Properties predicted by machine learning for possibly hypothetical materials (not first-principles results).

| crystal | space group | case | functional | remark | result |
|---|---|---|---|---|---|
| hexagonal Al₄TlN₃ | P6₃/mmc, No. 194 | - | ML-DFT (r2SCAN) | - | formation energy from the elements -1.06 eV/atom |
| single-layer h-BN on a HfTe₂ electrode | - | - | ML-r2SCAN+rVV10 | - | unrelaxed work of separation W_sep 0.25 J m⁻² |
| trigonal SnGe₂As₃ | P-3m1, No. 164 | (10-12) face | ML-DFT (r2SCAN) | - | surface energy per unit area 0.39 J m⁻² |
| rhombohedral Pb₃As₂ | R-3m, No. 166 | - | ML-DFT (r2SCAN) | - | shear modulus of elasticity 20.3 GPa |
| monoclinic Mo₂Pa₉Na₃P₁₄ | C2/m, No. 12 | - | ML-r2SCAN, quasi-harmonic to first order | - | α_V/3 at room temperature (r2SCAN) 9.8 ppm/K |
| rhombohedral Rh₃Pt₃Gd₂ | R-3m, No. 166 | neutral missing rhodium atom, Rh-rich | ML-DFT (r2SCAN) | - | E_f 1.21 eV |
| cubic VScTeO₇ | P2₁3, No. 198 | - | ML-DFT (r2SCAN) | - | predicted E_gap 3.34 eV |
| hexagonal GaAs | P6₃mc, No. 186 | (0001) face, from the bulk band edges | ML-hybrid DFT (HSE06) | - | VBM depth below vacuum 5.08 eV |
| Cu3MoO6 | R3c | - | ML-DFT (r2SCAN) | - | electron band mass 8.4 mₑ |
| Fm-3m CaF2(111) on Fm-3m CaSe(100) | - | - | ML-r2SCAN+rVV10 with HSE06 band edges | - | band offset VBM(CaF₂) − VBM(CaSe) -5.05 eV |
| cubic ordered Ba₀.₂₅Sr₀.₇₅Br₂ | Pm-3m, No. 221 | sulfur substitutional on bromine | ML-hybrid DFT (HSE06) | further charges may be stable | ε(+/0) − E_v 1.50 eV |
| trigonal Al₃₅GdN₃₆ | P3m1, No. 156 | - | ML-hybrid DFT (HSE06) | - | high-frequency dielectric constant 4.25 |
| triclinic Sc₂Cr₁₈SiRh₂C₄ | P1, No. 1 | - | ML-DFT (r2SCAN) | - | incompressibility 128 GPa |
| trigonal Ag₃LuO₆ | P3₁21, No. 152 | - | ML-hybrid DFT (HSE06) | - | predicted E_gap 1.88 eV |
| non-crystalline Sc–O–H (66 at.% Sc, 9 at.% O and 25 at.% H, mass density 1.826 g cm⁻³) | - | - | ML-DFT (r2SCAN) | a learned potential made the glass | zero-frequency dielectric constant 13.9 |
| monoclinic Ba₂SiSe₄ | P2₁/m, No. 11 | - | ML-DFT (r2SCAN) | - | r2SCAN electronic dielectric constant 5.05 |
| ScNi₂Ga in contact with ZnTe(001) | - | - | ML-DFT (r2SCAN) | - | interfacial energy γ 0.04 J m⁻² |
| two-layer SbNi₂S₃ slab | - | - | ML-r2SCAN+rVV10 | this method failed a lab check | ideal work of separation 0.480 J m⁻² |
| trigonal Rh₁₂Pt₉V₃Y₂Sr₄ | P3, No. 143 | - | ML-DFT (r2SCAN) | - | intraband plasma frequency 2.51 eV |
| Pm-3m FeNi₃(110) grown on Pmc2₁ InGaN₂(100) [wurtzite (11-20)] | - | - | ML-r2SCAN+rVV10 | this method failed a lab check | work of separation W_sep 2.66 J m⁻² |
| chalcopyrite ZnSiSb₂ | - | temperature: 300 | ML-DFT (r2SCAN) | - | Tr(κ_L)/3 of the isotopically pure material at room temperature (BTE, r2SCAN functional) 22.7 W/mK |
| V3Pd on AlN(0001) | - | - | ML-r2SCAN with HSE06 band edges | this method failed a lab check | E_c − E_F at the interface 2.59 eV |
| tetragonal SnBa₃O₅ | I4/mcm, No. 140 | (112) face | ML-DFT (r2SCAN) | - | VBM depth below vacuum 2.72 eV |
| single-layer Bi₂Se₃ on a CuZn(110) electrode | - | - | ML-r2SCAN+rVV10 | - | unrelaxed work of separation W_sep 1.03 J m⁻² |